Task: estimate the ML-DFT (r2SCAN) result for Mn5Ga3Pt5Rh2 [Amm2] (remark: without LO-TO splitting).
Answer: highest optical phonon frequency at Γ 256 1/cm